YGaO3/KTaO3, coherently strained to (001)-oriented K0.5Ag0.5TaO3 was studied in an ML model of a dielectric-dependent hybrid with spin–orbit coupling (remark: this method failed a lab check), where its hole barrier from the first layer into the second equals -0.01 eV.

AmBrF [Pnma, no. 62] was studied in ML-r²SCAN+rVV10, where its predicted band gap equals 0.82 eV.

Within ML-DFT-HSE06, Si on B's site in RbNa2BO3 [Pmmn] (remark: further charges may be stable) is found to have a transition level above valence band (+1/0) of 2.39 eV.

Mg3Co [P63cm, no. 185] was studied in ML-DFT-r2SCAN, where its plasma frequency equals 3.02 eV.

Within ML-r²SCAN+rVV10, monolayer phosphorene on Rh(100) is found to have a unrelaxed work of separation of 4.76 J/m².

Within ML-r²SCAN, quasi-harmonic to first order, Y18S21N4 [R32, no. 155] is found to have a mean linear thermal expansion at 300 K by r2SCAN of 9.2 10⁻⁶/K.

Within ML-DFT-PBEsol, Sc2PdCu2 [I4/mmm, no. 139] is found to have a phonon-limited resistivity at 300 K of 13.8 μΩ cm.

Within ML-r²SCAN+rVV10, Ni9H20Cl4N4O2Si [P21, no. 4] is found to have a hole mass of 7.9 m_e.

amorphous As33Se67 was studied in an ML model of a learned potential, where its density equals 4.23 g/cm³.

Within ML-r²SCAN+U, BaCa6MgAs3F7 [Cmc21] is found to have a predicted band gap of 1.93 eV.

Within ML-DFT-r2SCAN, CaPdGe2 [Cmcm, no. 63] is found to have a bulk modulus of 80 GPa.

Ru3MnTe2Al2Si4 [P4mm, no. 99] was studied in ML-DFT-r2SCAN, where its shear modulus equals 73 GPa.

Within ML-DFT-r2SCAN, Mn6Sn5B2 [P-62m, no. 189] is found to have a mean linear thermal expansion at 300 K of 16.7 ppm/K.

the Cd2SnO4 (110) surface [Fd-3m, no. 227] was studied in ML-DFT-r2SCAN, where its surface energy equals 1.26 J/m2.

Within ML-HSE06 with spin–orbit coupling, In0.125Ga0.875As0.875P0.125/In0.625Al0.3125Ga0.0625As0.1875P0.8125, coherently strained to (001)-oriented AlAs0.75P0.25 (remark: this method failed a lab check) is found to have an electron barrier from the first layer into the second of 0.25 eV.

Within ML-DFT-r2SCAN, La3Ag4P4O2 [I4/mmm, no. 139] (remark: without LO-TO splitting) is found to have a highest zone-center phonon frequency of 446 cm-1.

Within ML-r²SCAN+rVV10 with HSE06 band edges, a native Cl interstitial in GdHICl [P63mc, no. 186] (remark: further charges may be stable) is found to have a transition level above valence band (+1/0) of 1.31 eV.

Within ML-DFT-r2SCAN, Nd4Ge2O7S3 [I41/amd, no. 141] is found to have a hole mass of 2.34 m_e.

a-Si0.9Al0.1N1.3 on top of SiGe3 was studied in ML-r²SCAN with hybrid band edges (remark: a learned potential made the glass; this method failed a lab check), where its electron barrier equals 2.14 eV.

Within ML-r²SCAN+rVV10, bilayer Ti2PS2 (remark: this method failed a lab check) is found to have a work of separation of 0.371 J/m².

amorphous SiO2/HfO2 with an oxide layer of 75% Zr and 25% Ra was studied in ML-DFT-r2SCAN (remark: a learned potential made the glass; this method failed a lab check; the HfO2 is largely crystalline), where its threshold shift equals -0.493 V.

amorphous 42.4Ta2O5·40TiO2·17.6La2O3 was studied in ML-r²SCAN+rVV10 (remark: a learned potential made the glass), where its formation energy equals -3.29 eV/atom.

Within ML-DFT-r2SCAN, Pd and Mn on each other's sites in MnPd4 [Im-3m] (charge: 0) is found to have an energy to exchange two nearby atoms of 0.34 eV.

P6H8Cl2CuN4 [P-1, no. 2] was studied in ML-r²SCAN+rVV10, where its mean electron effective mass equals 11.2 m_e.